Output of a DFT surrogate for real and hypothetical materials.

According to ML-r²SCAN+rVV10, glassy Al0.36Te0.33Y0.17Si0.14O1.42N0.21 (remark: a learned potential made the glass) has a modulus of elasticity in tension of 88 GPa.